# Approximate values from a learned model

## glassy Bi0.64Al0.26Si0.1O1.55
ML-r²SCAN+rVV10 results
remark: a learned potential made the glass
E_form: -2.0 eV atom⁻¹

## glassy W0.77P0.15Ga0.08O2.81
ML-r²SCAN+rVV10 results
remark: a learned potential made the glass
E_form: -2.2 eV atom⁻¹

## amorphous In62Ge14S14Te10
ML-r²SCAN+rVV10 results
remark: a learned potential made the glass
E_form: -0.1 eV atom⁻¹

## non-crystalline Al-Y (50 at.% Y, balance Al)
ML-DFT-r2SCAN results
remark: a learned potential made the glass
E_form: -0.3 eV atom⁻¹

## glassy Nb0.94Ti0.06O2.47
ML-r²SCAN+rVV10 results
remark: a learned potential made the glass
E_form: -2.9 eV atom⁻¹

## amorphous La43K29Si28 oxide
ML-r²SCAN+rVV10 results
remark: a learned potential made the glass
E_form: -3.2 eV atom⁻¹

## glassy Sn0.86La0.14O1.93
ML-r²SCAN+rVV10 results
remark: a learned potential made the glass
E_form: -2.0 eV atom⁻¹

## amorphous Ti77Nb17Pb6 oxide
ML-r²SCAN+rVV10 results
remark: a learned potential made the glass
E_form: -3.1 eV atom⁻¹